Output of a DFT surrogate for materials that may not exist (not calculations)

tetragonal Sc2PtGe2 (P4/mbm, #127) by ML-r2SCAN -> intrinsic resistivity at 300 K 51 μΩ cm
orthorhombic LaSI (lanthanum sulfide iodide) (Pmmn, #59) by ML-HSE06 -> formation energy -2.1 eV atom⁻¹
monoclinic ordered CoSe1.5Te0.5 (Pm, #6) by ML-r2SCAN (remark: without LO-TO splitting) -> maximum zone-center phonon frequency (no LO-TO splitting) 258 cm⁻¹
monoclinic Ca2ScMoO6 (Cc, #9) by ML-r²SCAN+U -> conduction-band effective mass 1.6 m_e
ullmannite-type BiIrSe, Cl_Se by ML-r²SCAN with HSE06 band edges (remark: further charges may be stable) -> charge-state transition level (+/0) referenced to the VBM 1.1 eV
H-terminated diamond (110) covered by ErH2 by ML-r²SCAN with HSE06 band edges (remark: this method failed a lab check; 4f levels left out) -> electron Schottky barrier 4.6 eV
amorphous La57Bi18Zn14Hf11 oxynitride with 34% N by ML-r²SCAN+rVV10 (remark: a learned potential made the glass) -> formation energy relative to the pure elements -2.5 eV atom⁻¹
rhombohedral CaMnAl17Pt2N2 (R-3, #148) by ML-r2SCAN -> formation energy -0.5 eV atom⁻¹
V (Pm-3n), dilute Au solute by ML-r2SCAN -> solution energy referenced to the solute's elemental chemical potential -0.8 eV
BaF2 (110) (Fm-3m) on top of InI (111) (Cmcm) by ML-r²SCAN+rVV10 with HSE06 band edges -> VBO (BaF2 − InI) -4.8 eV
trigonal Sc2Bi12Cu7 (P-3, #147) by ML-r2SCAN -> formation energy 0.0 eV atom⁻¹
amorphous InSi (atomic ratio In:Si = 83:17) by ML-r2SCAN (remark: a learned potential made the glass) -> DC dielectric constant 23
amorphous GeSiS (atomic ratio Ge:Si:S = 33:14:53) by ML-r²SCAN+rVV10 (remark: a learned potential made the glass) -> formation energy relative to the pure elements -0.3 eV atom⁻¹
tetragonal ordered Cs0.5K0.5NaSe (P4mm, #99) by ML-r²SCAN+rVV10 (remark: without LO-TO splitting) -> maximum zone-center phonon frequency (no LO-TO splitting) 188 cm⁻¹
cubic Ra2ZnIrO6 (Fm-3m, #225) by ML-HSE06 -> predicted energy gap 1.8 eV
Ga3Al7 (C2/m) by ML-r2SCAN -> formation energy 0.1 eV atom⁻¹